1. LiHg$_2$GaTe$_4$ [Ima2]: ML-r2SCAN+rVV10 formation energy -0.43 eV/atom
2. W (110) in contact with CaMoO$_4$ (001) (scheelite type): ML-r2SCAN+rVV10 with HSE06 band edges Schottky barrier height for electrons 0.67 eV